Surrogate-model predictions

According to surrogate r2SCAN, Ba migration by the vacancy mechanism in SiC [P63mc] (4H, on Si's site, paired with a vacancy of Si, charge 0) has a migration barrier of 4.73 eV.